Estimated by a model fitted to DFT

{"compound": "wurtzite AlN", "system": "Zr on the Al site beside La at an Al site", "method": "estimated HSE06", "remark": "shallow levels aren't counted", "thermodynamic charge transition level (+1/0) from the valence band [eV]": 4.43}
{"compound": "monoclinic HfO2", "space_group": "P21/c", "system": "Nb on Hf's site next to interstitial Na", "method": "ML-HSE06", "binding energy (positive if they attract) (Nb_Hf(0) + Na_i(+1) → Nb_Hf–Na_i(+1)) [eV]": 0.18}
{"compound": "SiC", "system": "Ni_i in charge state +2, 4H", "method": "ML-estimated r2SCAN", "rate-limiting migration barrier [eV]": 2.27}
{"compound": "wurtzite GaN", "system": "K replacing a Ga atom beside a Cd_Ga substitution", "method": "ML-HSE06", "remark": "shallow levels aren't counted", "transition level above valence band (0/-1) [eV]": 0.87}
{"compound": "beta-Ga2O3", "space_group": "C2/m", "system": "Be_i-Li_i complex", "method": "ML-HSE06", "remark": "shallow levels aren't counted", "ε(+3/+1) − E_V [eV]": 3.64}
{"compound": "diamond cubic Si", "system": "interstitial Cr next to interstitial Fe", "method": "ML-predicted HSE06", "charge-conserving binding energy for Cr_i(0) + Fe_i(0) → Cr_i–Fe_i(0) [eV]": 0.56}
{"compound": "bixbyite Sc2O3", "system": "O-site S with an adjacent O vacancy, q = 0", "method": "estimated r2SCAN", "migration barrier [eV]": 2.84}
{"compound": "SnO2", "space_group": "P42/mnm", "system": "Y interstitial carrying total charge +3, rutile", "method": "ML-estimated HSE06", "migration barrier [eV]": 0.86}
{"compound": "wurtzite ZnO", "system": "nearest-neighbour pair of an interstitial Zn atom and Cl at an interstitial site", "method": "surrogate HSE06", "binding energy with the Fermi level at the conduction band's bottom [eV]": -0.12}
{"compound": "bixbyite In2O3", "system": "Be-on-In substitution next to one Mn atom in place of a host In atom", "method": "surrogate HSE06", "remark": "shallow levels aren't counted", "ε(+2/+1) − E_V [eV]": 0.57}
{"compound": "CdTe", "space_group": "F-43m", "system": "Ta migration by the interstitial mechanism, zinc-blende, charge +3", "method": "ML-predicted r2SCAN", "long-range migration barrier [eV]": 1.31}
{"compound": "alpha-Al2O3", "space_group": "R-3c", "system": "Fe at an interstitial site in the first coordination shell of Li occupying one Al site", "method": "ML-predicted HSE06", "complex binding energy, Li_Al(-2) + Fe_i(+3) → Li_Al–Fe_i(+1) [eV]": 3.5}